1. Co2GePt2 (R-3m): ML-r2SCAN rigidity modulus 59 GPa